Read every value below as a machine-learned estimate of what the stated method would give, not as a calculation or measurement. Some random noise has been added.

The ML-predicted HSE functional places the binding energy of the complex (neutral defects, isolated defects minus complex) for the complex formed by hafnium on a lattice site and an interstitial silver atom (Hf(Ge)–Agᵢ) in diamond-cubic Ge at about 2.0 eV.
Entry for a complex of a Ti monovacancy and a Hf substitutional on Ti (V<sub>Ti</sub>–Hf<sub>Ti</sub>) in antiferrodistortive SrTiO<sub>3</sub>: ML-predicted HSE binding energy (positive if they attract) (between neutral defects) = -0.45 eV.
Turning to Ag at an interstitial site at the interface of Si(110) with an overlayer of AuZn (remark: an idealized interface), the ML-predicted r²SCAN segregation energy per dopant atom amounts to -2.19 eV.
In ML-predicted r2SCAN+rVV10, the impurity-modified work of separation associated with Cu(111) deposited over 10.8 atoms/nm² of Ti on β-YF3-structured YF3(010) (remark: this method failed a lab check: a work of adhesion's change between two substrates) is 1.30 J/m².
ML-predicted r²SCAN dopant segregation energy (positive if the dopant prefers the semiconductor interior to every interface site) for In occupying one Ge site at the plane of contact between V3Si (A15) and Ge(110) (remark: an idealized interface): about -0.5 eV.
According to ML-predicted HSE, the interstitial trapping energy for Si containing the Mn interstitial attached to a dopant-vacancy complex of composition SbV (remark: all defects neutral) equals 3.2 eV.
Using ML-predicted HSE, we find that the binding energy (neutral pair from neutral constituents, positive if bound) for the Hf_i-Fe_Si complex in 4H-SiC (P6_3mc, no. 186) is about 6.4 eV.
The ML-predicted HSE number for the association energy (neutral pair from neutral constituents, positive = bound) of the complex formed by S at an interstitial site and Au at an interstitial site in diamond cubic Si (Fd-3m) is 1.0 eV.
Next is C at an interstitial site sitting between the VPt2 film and the Si(110) surface (remark: an idealized interface), where ML-predicted r²SCAN puts the best-site segregation energy at about -2.3 eV.
In this work, the interstitial trapping energy (energy before capture minus energy after, neutral charge states throughout) for a single Au interstitial held at a complex of one vacancy and two Sb on adjoining lattice sites in diamond-cubic Ge (Fd-3m) at the ML-predicted HSE level is 4.0 eV.
With ML-predicted HSE, the interstitial binding energy (relative to the existing neutral cluster and a distant neutral interstitial, positive if bound) for a single Li interstitial bound to a vacancy with two Se on neighbouring lattice sites in diamond-cubic Ge (Fd-3m) is 1.76 eV.
Here the impurity-modified work of separation for Pb(111) on CrB-structured NbB(010) with S at a coverage of 1 ML between them (remark: not checked against measurements) is given by ML-predicted r²SCAN as 0.5 J/m².
The ML-predicted r²SCAN result for the separation energy per unit area (after relaxation, impurity kept on the side that minimizes the energy) of an overlayer of RuAl(110) on WC-ended ζ-Fe2N-structured W2C(110) with N impurities at 2.5e14 cm⁻² at the buried interface (remark: not checked against measurements) is 3.6 J/m².
Note that the ML-predicted r2SCAN+rVV10 film-substrate work of separation (including relaxation, with the impurity remaining on the surface where it is more stable) for Sn(100) on lithium niobate-structured LiTaO3(11-20) with C at a coverage of 1.42 ML where the two meet (remark: this method failed a lab check: a work of adhesion's change between two substrates) is 0.6 J/m².
